Machine-learning estimates, not calculations

When a pair made of a Fe dopant on a Hf site and a Sr dopant on a Hf site (Fe(Hf)–Sr(Hf)) in monoclinic hafnium oxide [P21/c] is calculated with ML-estimated HSE (remark: shallow levels aren't counted), the transition level above valence band (+1/0) is 0.51 eV.
When a pair made of a Zn dopant on an Y site and a Zn dopant on an Y site (Zn(Y)–Zn(Y)) in cubic yttrium oxide is calculated with ML-estimated HSE (remark: shallow levels aren't counted), the transition level above valence band (0/-1) is 1.57 eV.
We ran surrogate HSE on B on Ge's site next to Sb on Ge's site in zinc-blende SiGe [F-43m] (an ordered alloy) and found that its binding energy (positive if they attract) (between neutral defects) is 1.42 eV.
When Ga on O's site next to Mo on In's site in bixbyite In2O3 [Ia-3] is calculated with ML-HSE (remark: shallow levels aren't counted), the transition level above valence band (+8/+6) is 0.69 eV.
We ran ML-HSE on a pair made of a N-on-Al antisite defect and a N self-interstitial (N(Al)–N(i)) in w-aluminum nitride and found that its binding energy (positive if they attract) (between neutral defects) is 3.72 eV.
When Ni on C's site next to interstitial F in 4H-SiC [P63mc] is calculated with ML-estimated HSE (remark: shallow levels aren't counted), the transition level below conduction band (0/-1) is 1.39 eV.
We ran ML-predicted r²SCAN on Ru migration by the interstitial mechanism in ZnO [P63mc] (wurtzite, charge +3) and found that its migration barrier is 1.31 eV.
We ran ML-HSE on a pair made of a Ga dopant on a Zn site and Mn in an interstitial position (Ga(Zn)–Mn(i)) in cubic zinc selenide and found that its binding energy (positive if they attract) (between neutral defects) is 0.78 eV.
When a pair made of a Zr dopant on a Si site and O in an interstitial position (Zr(Si)–O(i)) in β-silicon nitride is calculated with ML-predicted HSE (remark: shallow levels aren't counted), the transition level above valence band (0/-2) is 2.33 eV.
When a pair made of Cl in an interstitial position and Co in an interstitial position (Cl(i)–Co(i)) in alpha-calcium fluoride is calculated with ML-HSE (remark: shallow levels aren't counted), the transition level above valence band (+1/0) is 4.49 eV.
We ran ML-predicted r²SCAN on Co diffusing interstitially in hexagonal lanthanum oxide (2+ charge state) and found that its migration barrier is 1.06 eV.
We ran ML-HSE on a pair made of a B dopant on a Zr site and an In dopant on a Si site (B(Zr)–In(Si)) in zircon (ZrSiO4) and found that its binding energy (positive if they attract) (B_Zr(+2) + In_Si(0) → B_Zr–In_Si(+2)) is 1.38 eV.
We ran ML-predicted HSE on a pair made of an Y dopant on a Ga site and H in an interstitial position (Y(Ga)–H(i)) in zinc-blende gallium antimonide and found that its binding energy (positive if they attract) (Y_Ga(0) + H_i(-1) → Y_Ga–H_i(-1)) is 0.29 eV.
When a pair made of a Ca dopant on a Mo site and a Mg dopant on a Mo site (Ca(Mo)–Mg(Mo)) in 2H-molybdenum disulfide [P63/mmc] is calculated with ML-HSE (remark: shallow levels aren't counted), the transition level above valence band (-1/-2) is 0.76 eV.
We ran ML-estimated HSE on a pair made of a C dopant on an O site and a La dopant on a Hf site (C(O)–La(Hf)) in hafnium silicate [I41/amd] (remark: shallow levels aren't counted) and found that its transition level above valence band (0/-1) is 3.45 eV.
When Mn diffusing interstitially in monoclinic zirconia (neutral charge state) is calculated with estimated r²SCAN, the migration barrier is 2.45 eV.